Surrogate-model predictions.

LuBiS$_{3}$ [Pnma], (121) surface plane, from the bulk band edges; ML-r²SCAN; ionization energy: 6.20 eV